Calculated results with some random noise added

Formula  Symmetry  Case  Theory  Remark  Result
alpha-quartz SiO2  P3221  single Hf atom replacing Si as a nearest neighbour of N occupying one O site  approximate HSE06  -  fixed-charge binding energy (q = +1) -0.27 eV
beta-Ga2O3  C2/m  Ca at a site normally held by Ga and an empty Ga lattice site on neighbouring sites  approximate HSE06  Ca_Ga–v_Ga can rearrange into a lower defect; v_Ga can rearrange into a lower defect  binding energy (positive if they attract) (Ca_Ga(-1) + v_Ga(0) → Ca_Ga–v_Ga(-1)) 1.79 eV
monoclinic HfO2  -  complex of Ti on the Hf sublattice and the V_O defect at nearest-neighbour separation  approximate HSE06  -  defect-pair binding energy for Ti_Hf(0) + v_O(+1) → Ti_Hf–v_O(+1) 1.15 eV
wurtzite GaN  -  F at a N site next to Sn in place of one Ga atom  approximate HSE06  -  energy lowering upon pairing, F_N(0) + Sn_Ga(+1) → F_N–Sn_Ga(+1) 1.56 eV
4H-SiC  -  Ga on Si's site next to Sc on Si's site  approximate HSE06  -  binding energy with pair and constituents neutral 0.49 eV
α-Al2O3  R-3c  single Al vacancy next to substitutional Y on the Al site  approximate HSE06  the host may rearrange around Y_Al–v_Al(+3); Y_Al–v_Al can rearrange into a lower defect; v_Al(+2) can rearrange into a lower defect; the host may rearrange around v_Al(+2); v_Al can rearrange into a lower defect  energy gain upon Y_Al(+1) + v_Al(+2) → Y_Al–v_Al(+3) 0.61 eV
w-AlN  -  substitutional Mg on the Al site immediately neighbouring B substituting for Al  approximate HSE06  -  binding energy evaluated at mid-gap 0.24 eV
silicon  -  nearest-neighbor pair of Sb substituting for Si and substitutional Au on the Si sublattice  approximate HSE06  -  binding energy (positive if they attract) (Au_Si(-1) + Sb_Si(+1) → Au_Si–Sb_Si(0)) 0.35 eV